{"compound": "Lu2 S2 Se1", "space_group": "Immm, #71", "system": "temperature: 300", "method": "ML-r²SCAN+rVV10", "isotope-pure κph at room temperature, averaged over directions (BTE, r2SCAN) [W/mK]": 7.8}